Within ML-DFT (r2SCAN), the (11-21) surface of Ca3Be2Si4 (P-62m) is found to have a fluorine adsorption energy calculated with the r²SCAN functional of -2.67 eV.
hexagonal Zn (10-10) on a tetragonal BaS$_3$ (001) substrate was studied in ML-r²SCAN+rVV10 (remark: this method failed a lab check), where its work of interfacial separation equals 0.72 J m⁻².